Surrogate-model predictions for possibly hypothetical materials (not calculations):

We ran ML-r2SCAN meta-GGA on the (114) Ti5Sc2Al surface in I4/mmm, tetragonal and found that its work function is 4.0 eV.
When the (12-30) surface of Sr2Co12P7 in P-6 is calculated with ML-r2SCAN meta-GGA, the work function is 3.6 eV.